Ba4CrV3O12 (P-1, No. 2) was studied in ML-r²SCAN+U (remark: without LO-TO splitting), where its top zone-centre optical mode equals 784 cm⁻¹. Within ML-r2SCAN, Sr2Ag2ZnO2Se2 (I4/mmm, No. 139) (remark: without LO-TO splitting) is found to have a top zone-centre optical mode of 475 cm⁻¹. Within ML-r2SCAN, TaNiIr5WS12 (F-43m, No. 216) (remark: without LO-TO splitting) is found to have a top zone-centre optical mode of 438 cm⁻¹. Sr2CaMgSi2O8 (Pmc21, No. 26) was studied in ML-r²SCAN+U (remark: without LO-TO splitting), where its top zone-centre optical mode equals 1028 cm⁻¹. Mg14MnCrO16 (Pmmm) was studied in ML-r²SCAN+U (remark: without LO-TO splitting), where its top zone-centre optical mode equals 642 cm⁻¹. Ba10Sr40Mg3Sc2 (I4mm, No. 107) was studied in ML-r2SCAN (remark: without LO-TO splitting), where its top zone-centre optical mode equals 172 cm⁻¹. Bi9AsP2O18 (P-1, No. 2) was studied in ML-r2SCAN (remark: without LO-TO splitting), where its top zone-centre optical mode equals 998 cm⁻¹. Li4MoO5 (I4, No. 79) was studied in ML-r²SCAN+U (remark: without LO-TO splitting), where its top zone-centre optical mode equals 793 cm⁻¹.